Estimates from a network trained on simulations for possibly hypothetical materials (not simulated directly):

monoclinic Nd6Si3Te2 (C2/m), (001)-oriented surface / ML-r2SCAN / specific surface energy: 0.65 J/m²
hexagonal Y-Pd compound YPd2 (P6/mmm), (10-11)-oriented surface / ML-r2SCAN / specific surface energy: 1.18 J/m²
monoclinic CuSiF6·4H2O (P2_1/c), (10-2)-oriented surface / ML-r2SCAN+rVV10 / specific surface energy: 0.31 J/m²
orthorhombic calcium chromium silicide Ca2Cr3Si3 (Immm), (017)-oriented surface / ML-r2SCAN / specific surface energy: 1.26 J/m²
monoclinic Na2(SH)I (P2_1/m), (001)-oriented surface / ML-r2SCAN+rVV10 / specific surface energy: 0.19 J/m²
orthorhombic Ni-Ir compound Ni3Ir7 (Amm2), (010)-oriented surface / ML-r2SCAN / specific surface energy: 2.56 J/m²
monoclinic Y-Mo-Ga compound YMoGa3 (P2_1/m), (10-1)-oriented surface / ML-r2SCAN / specific surface energy: 1.31 J/m²
orthorhombic K2TeOF4 (Cmcm), (001)-oriented surface / ML-r2SCAN / specific surface energy: 0.22 J/m²